Surrogate-model predictions for real and hypothetical materials (not first-principles results).

We ran ML-HSE06 on HgAg₂GeS₄ (space group #33) and found that its predicted energy gap is 1.58 eV.
When MgZnS2 (space group Pmc21) is calculated with ML-HSE06, the predicted energy gap is 3.90 eV.
When MoCuSr₂S₅ (space group #36) is calculated with ML-HSE06, the predicted energy gap is 0.10 eV.
We ran ML-HSE06 on Al₈Ti₁₂N₃ (space group #155) and found that its predicted energy gap is 0.00 eV.
We ran ML-HSE06 on C5H12F2O (space group C2/c) and found that its predicted energy gap is 7.99 eV.
We ran ML-DD-r²SCANH on ScSeF (space group #59) and found that its predicted energy gap is 3.06 eV.
When La₂SrGeO₆ (space group #14) is calculated with ML-HSE06, the predicted energy gap is 5.81 eV.
We ran ML-HSE06 on TlCs₂C₂Br₆Cl₃ (space group #2) and found that its predicted energy gap is 3.65 eV.
We ran ML-HSE06 on BiCoLu₂O₆ (space group #14) and found that its predicted energy gap is 2.96 eV.
We ran ML-HSE06 on Bi₂RbCs (space group #4) and found that its predicted energy gap is 0.75 eV.
We ran ML-GW (G0W0@r²SCAN) on Pb₇Au₃Pd₇Sc₃Th₇Ge₃ (space group #160) and found that its predicted energy gap is 0.46 eV.
When KNpCo2Ni2O9 (space group Cm) is calculated with ML-HSE06, the predicted energy gap is 1.51 eV.
When Ba2MnRuO6 (space group Cmc21) is calculated with ML-HSE06, the predicted energy gap is 1.75 eV.
We ran ML-HSE06+D3 on mercury(I) iodide (HgI) (space group #194) and found that its predicted energy gap is 2.05 eV.
We ran ML-HSE06 on Ag₆W₃O₂₀Te₄ (space group #15) and found that its predicted energy gap is 3.96 eV.
We ran ML-HSE06 on SnZnNaKSe₄ (space group #173) and found that its predicted energy gap is 2.47 eV.
We ran ML-HSE06 on Si7GeO16 (space group P-62m) and found that its predicted energy gap is 6.84 eV.
When Rb3Sc2CeS6 (space group C2/m) is calculated with ML-HSE06, the predicted energy gap is 2.59 eV.
When LaCaNaBr₆ (space group #163) is calculated with ML-HSE06, the predicted energy gap is 5.54 eV.
When C₅H₈BrZnF₂NSn₂ (space group #11) is calculated with ML-HSE06, the predicted energy gap is 4.13 eV.
When Ga₅Sc₆Co (space group #12) is calculated with ML-HSE06, the predicted energy gap is 0.00 eV.
We ran ML-HSE06 on SnCsBr₂Cl (space group #44) and found that its predicted energy gap is 1.32 eV.
We ran ML-HSE06 on NaCe(CO3)2 (space group C2/c) and found that its predicted energy gap is 4.58 eV.
We ran ML-DD-RSH-CAM with spin-orbit coupling on TaKS₃ (space group #62) and found that its predicted energy gap is 1.79 eV.
We ran ML-HSE06 on BiBa₂SbO₆ (space group #8) and found that its predicted energy gap is 2.83 eV.
We ran ML-HSE06 on Sr₄Ba₆S₅O₅ (space group #160) and found that its predicted energy gap is 3.46 eV.
We ran ML-HSE06 on ErLaH₄ (space group #11) (remark: 4f levels left out) and found that its predicted energy gap is 0.00 eV.
When CsSr₃Sb₄AuS₁₂ (space group #14) is calculated with ML-HSE06, the predicted energy gap is 2.13 eV.
When CeSrLi₂Te₄ (space group #10) is calculated with ML-HSE06, the predicted energy gap is 1.10 eV.
When Fe₃MnTaGe (space group #6) is calculated with ML-HSE06, the predicted energy gap is 0.00 eV.
When Mg₃SrTe₄ (space group #121) is calculated with ML-GW (G0W0@HSE06), the predicted energy gap is 3.78 eV.
When Hf2Co2SnSe (space group P-4m2) is calculated with ML-HSE06, the predicted energy gap is 1.23 eV.